# ML estimates for materials that may not exist (not calculations)

ML-r²SCAN predicts that amorphous Al54Si35Y11 oxide (remark: a learned potential made the glass) has a formation energy per atom of -3.12 eV atom⁻¹.
ML-r²SCAN gives amorphous 80.6SiO<sub>2</sub>·14.7SrO·4.7Al<sub>2</sub>O<sub>3</sub> (remark: a learned potential made the glass) a formation energy per atom of -3.01 eV atom⁻¹.
ML-r²SCAN gives amorphous Se69Y31 oxide (remark: a learned potential made the glass) a formation energy per atom of -2.10 eV atom⁻¹.
ML-r²SCAN gives amorphous Sr36La34Si19Y11 oxide (remark: a learned potential made the glass) a formation energy per atom of -3.35 eV atom⁻¹.
ML-r²SCAN predicts that amorphous As89Ta11 oxide (remark: a learned potential made the glass) has a formation energy per atom of -1.93 eV atom⁻¹.
ML-r²SCAN gives a-Si<sub>0.85</sub>Zn<sub>0.13</sub>Y<sub>0.02</sub>O<sub>1.495</sub>N<sub>0.243</sub> (remark: a learned potential made the glass) a formation energy per atom of -2.54 eV atom⁻¹.
ML-r²SCAN predicts that a-Si<sub>0.46</sub>Mg<sub>0.44</sub>Sc<sub>0.1</sub>O<sub>1.194</sub>N<sub>0.211</sub> (remark: a learned potential made the glass) has a formation energy per atom of -2.70 eV atom⁻¹.
ML-r²SCAN gives amorphous Sb92Mg8 oxide (remark: a learned potential made the glass) a formation energy per atom of -1.85 eV atom⁻¹.
ML-r²SCAN predicts that amorphous 40Ta<sub>2</sub>O<sub>5</sub>·46.2GeO<sub>2</sub>·13.8La<sub>2</sub>O<sub>3</sub> (remark: a learned potential made the glass) has a formation energy per atom of -2.85 eV atom⁻¹.
ML-r²SCAN gives a-Si<sub>0.76</sub>Ta<sub>0.19</sub>Y<sub>0.05</sub>O<sub>1.557</sub>N<sub>0.342</sub> (remark: a learned potential made the glass) a formation energy per atom of -2.55 eV atom⁻¹.
ML-r²SCAN predicts that a-Si<sub>0.59</sub>Sc<sub>0.41</sub>O<sub>1.24</sub>N<sub>0.37</sub> (remark: a learned potential made the glass) has a formation energy per atom of -2.74 eV atom⁻¹.
ML-r2SCAN+D3 gives amorphous As28Ge15Te57 (remark: a learned potential made the glass) a formation energy per atom of 0.10 eV atom⁻¹.
ML-r²SCAN predicts that amorphous 39.5Ta<sub>2</sub>O<sub>5</sub>·28.6Sc<sub>2</sub>O<sub>3</sub>·31.9SiO<sub>2</sub> (remark: a learned potential made the glass) has a formation energy per atom of -3.14 eV atom⁻¹.
ML-r2SCAN+D3 predicts that a-Ge<sub>9</sub>Sb<sub>19</sub>Se<sub>60</sub>S<sub>12</sub> (remark: a learned potential made the glass) has a formation energy per atom of -0.13 eV atom⁻¹.
ML-r²SCAN predicts that amorphous 36.7Y<sub>2</sub>O<sub>3</sub>·43.8SiO<sub>2</sub>·10.2Al<sub>2</sub>O<sub>3</sub>·9.4Sc<sub>2</sub>O<sub>3</sub> (remark: a learned potential made the glass) has a formation energy per atom of -3.47 eV atom⁻¹.
ML-r²SCAN predicts that a-Al<sub>0.61</sub>Si<sub>0.39</sub>O<sub>1.11</sub>N<sub>0.39</sub> (remark: a learned potential made the glass) has a formation energy per atom of -2.49 eV atom⁻¹.
ML-r2SCAN+D3 gives a-As<sub>19</sub>Sb<sub>10</sub>Se<sub>62</sub>S<sub>9</sub> (remark: a learned potential made the glass) a formation energy per atom of -0.02 eV atom⁻¹.
ML-r2SCAN+D3 predicts that amorphous Sb28Si8Se52Te12 (remark: a learned potential made the glass) has a formation energy per atom of -0.20 eV atom⁻¹.
ML-r2SCAN+D3 predicts that a-Si<sub>28</sub>Te<sub>72</sub> (remark: a learned potential made the glass) has a formation energy per atom of 0.02 eV atom⁻¹.
ML-r2SCAN+D3 predicts that a-Sb<sub>15</sub>Se<sub>76</sub>S<sub>9</sub> (remark: a learned potential made the glass) has a formation energy per atom of 0.01 eV atom⁻¹.
ML-r²SCAN predicts that a-Si<sub>0.73</sub>Y<sub>0.27</sub>O<sub>0.992</sub>N<sub>0.582</sub> (remark: a learned potential made the glass) has a formation energy per atom of -2.40 eV atom⁻¹.
ML-r2SCAN+D3 predicts that a-Si<sub>18</sub>As<sub>43</sub>Se<sub>39</sub> (remark: a learned potential made the glass) has a formation energy per atom of -0.12 eV atom⁻¹.
ML-r2SCAN+D3 predicts that amorphous Se17Si10Te73 (remark: a learned potential made the glass) has a formation energy per atom of 0.04 eV atom⁻¹.
ML-r2SCAN+D3 predicts that a-Ge<sub>14</sub>As<sub>21</sub>S<sub>65</sub> (remark: a learned potential made the glass) has a formation energy per atom of -0.16 eV atom⁻¹.
ML-r²SCAN gives amorphous Sr43Al42Se15 oxide (remark: a learned potential made the glass) a formation energy per atom of -2.99 eV atom⁻¹.
ML-r2SCAN+D3 predicts that a-Ga<sub>12</sub>Ge<sub>33</sub>Si<sub>5</sub>S<sub>50</sub> (remark: a learned potential made the glass) has a formation energy per atom of -0.31 eV atom⁻¹.
ML-r²SCAN gives a-Si<sub>0.38</sub>Ta<sub>0.35</sub>Al<sub>0.27</sub>O<sub>1.265</sub>N<sub>0.517</sub> (remark: a learned potential made the glass) a formation energy per atom of -2.34 eV atom⁻¹.
ML-r2SCAN+D3 predicts that a-As<sub>80</sub>Te<sub>20</sub> (remark: a learned potential made the glass) has a formation energy per atom of 0.11 eV atom⁻¹.
ML-r2SCAN+D3 predicts that a-Ge<sub>11</sub>Si<sub>11</sub>As<sub>22</sub>Se<sub>13</sub>S<sub>43</sub> (remark: a learned potential made the glass) has a formation energy per atom of -0.26 eV atom⁻¹.
ML-r²SCAN gives a-Si<sub>0.67</sub>Sr<sub>0.16</sub>Ta<sub>0.1</sub>Ti<sub>0.07</sub>O<sub>1.594</sub>N<sub>0.197</sub> (remark: a learned potential made the glass) a formation energy per atom of -2.78 eV atom⁻¹.
ML-r2SCAN+D3 predicts that a-Ge<sub>34</sub>Si<sub>8</sub>Te<sub>58</sub> (remark: a learned potential made the glass) has a formation energy per atom of 0.05 eV atom⁻¹.
ML-r²SCAN gives amorphous 30.7Al<sub>2</sub>O<sub>3</sub>·58.8SiO<sub>2</sub>·10.5TiO<sub>2</sub> (remark: a learned potential made the glass) a formation energy per atom of -3.01 eV atom⁻¹.